Learned estimates of DFT results for possibly hypothetical materials.

ordered Ca0.8Sr0.2O (#79), neutral strontium vacancy (VSr), strontium-rich environment; ML-r2SCAN; formation energy: 8.53 eV
NbW4C5 (#38), neutral carbon vacancy (VC), carbon-rich environment; ML-r2SCAN; formation energy: 1.61 eV
Ru3Sn (#194), neutral ruthenium vacancy (VRu), ruthenium-rich environment; ML-r2SCAN; formation energy: 0.27 eV
LiMg6InO8 (#123), neutral oxygen vacancy (VO), oxygen-rich environment; ML-r2SCAN; formation energy: 4.98 eV